A fitted model's guesses for real and hypothetical materials (not first-principles results):

Formula; Space group; Case; Theory; Remark; Result
Cs2HgTeSe; #139; -; ML-r²SCAN+rVV10; -; K0 14.6 GPa
In3Sc5O12; Ia-3d; -; ML-r²SCAN, without spin-orbit coupling, over all directions; -; average electron effective mass 0.41 m0
GaSr4As; #186; (10-10) slab; ML-r²SCAN+rVV10; -; E_surf 0.57 J m-2
β-Al1.25In0.25Ga0.5O3/β-Al1.5Ga0.5O3 interface on β-Al0.5Ga1.5O3(010); -; -; an ML model of a dielectric-dependent hybrid+SOC; this method failed a lab check; CBO (β-Al1.5Ga0.5O3 − β-Al1.25In0.25Ga0.5O3) 0.79 eV
CuAu2TaSe4; P-42m; -; ML-r²SCAN+rVV10; without LO-TO splitting; highest optical phonon frequency at Γ 260 1/cm
V2FeNi16B6Pt8; P4/mmm; -; ML-DFT (r2SCAN); -; formation energy per atom -0.26 eV/atom
glassy Sb15Sn9Se68Te8; -; -; ML-r²SCAN+rVV10; a learned potential made the glass; E 18.1 GPa
glassy 89.5ZnO–10.5Ga2O3 (mol%); -; -; ML-r²SCAN+rVV10; a learned potential made the glass; E 90 GPa
ordered ZnGeAs1.5P0.5; #5; Sb_{Ge} center; ML-r²SCAN with HSE06 band edges; further charges may be stable; E(1+/0) - E_VBM 1.19 eV
disodium peroxide; #194; Na_{i} diffusion, ion charge: 1, path: the easiest; ML-HSE06 on a learned potential's paths; -; migration energy 0.24 eV
K3TaO4; #186; (21-30) slab; ML-DFT (r2SCAN); -; ionization energy 4.19 eV
ZrMo14As8P; #62; (101) slab; ML-DFT (r2SCAN); -; electron work function 4.39 eV
TmMg7; #139; -; ML-r²SCAN+rVV10; -; K0 41.6 GPa
glassy Ga39Sb11Te44Se6; -; -; ML-r²SCAN+D3; a learned potential made the glass; formation energy per atom -0.29 eV/atom
glassy 78.8ZrO2–21.2Li2O (mol%); -; -; ML-r²SCAN with HSE06's shift; "a learned potential made the glass; this method failed a lab check"; predicted Eg (Tauc) 5.22 eV
amorphous Si57La34Mg9 oxynitride with 22% N; -; -; ML-r²SCAN+rVV10; a learned potential made the glass; formation energy per atom -2.85 eV/atom